Compound; Method; Remark; Electron barrier [eV]
orthorhombic ZrGe₂(001) on an orthorhombic GeS(100) substrate; ML-r2SCAN+rVV10 with HSE06 band edges; this method failed a lab check; 0.83
cubic NdMg₂(100) on a tetragonal AlGaAs₂(112) [zincblende (110)] substrate; ML-r2SCAN+rVV10 with HSE06 band edges; "this method failed a lab check; 4f levels left out"; 0.81
orthorhombic ZrPtGe(100) on a cubic NaCl(100) substrate; ML-r2SCAN+rVV10 with HSE06 band edges; this method failed a lab check; 0.90
cubic VH₂(110) on a tetragonal LaOBr(001) substrate; ML-r2SCAN+rVV10 with HSE06 band edges; this method failed a lab check; 0.83
hexagonal Ti(101̄0) on a tetragonal ZnSb₂O₆(101) substrate; ML-r2SCAN+rVV10 with HSE06 band edges; this method failed a lab check; -0.48
monoclinic MoO₂(101̄) on a monoclinic Te₂O₅(001) substrate; ML-r2SCAN+rVV10 with HSE06 band edges; this method failed a lab check; 0.64
Pm-3m TiIr3(111) on I-42d MgGeP2(100); ML-r2SCAN+rVV10 with HSE06 band edges; this method failed a lab check; 1.18
Fd-3m YIr2(111) on Fd-3m ZnGa2O4(110), fit 4; ML-r2SCAN+rVV10 with HSE06 band edges; this method failed a lab check; 0.65
orthorhombic NiSi(001) on an orthorhombic As₂O₅(110) substrate; ML-r2SCAN+rVV10 with HSE06 band edges; this method failed a lab check; 0.31
tetragonal CuMnAs(100) on an orthorhombic GeAsSe(001) substrate; ML-r2SCAN+rVV10 with HSE06 band edges; this method failed a lab check; 0.83
orthorhombic PtGe(001) on a rhombohedral InGaZnO₄(112̄0) substrate; ML-r2SCAN+rVV10 with HSE06 band edges; this method failed a lab check; 0.17
hexagonal MnSb(101̄0) on a cubic KI(110) substrate; ML-r2SCAN+rVV10 with HSE06 band edges; this method failed a lab check; 2.19
tetragonal MnIr(110) on an orthorhombic YAlO₃(100) substrate; ML-r2SCAN+rVV10 with HSE06 band edges; this method failed a lab check; 3.41
hexagonal MoC(112̄0) on a rhombohedral BaB₂O₄(112̄0) substrate; ML-r2SCAN+rVV10 with HSE06 band edges; this method failed a lab check; 1.96
cubic Ni(111) on an orthorhombic FeP₂(001) substrate; ML-r2SCAN+rVV10 with HSE06 band edges; this method failed a lab check; 0.86
TaN(101̄0) (P6̄m2) on a hexagonal YSF(0001) substrate; ML-r2SCAN+rVV10 with HSE06 band edges; this method failed a lab check; 1.82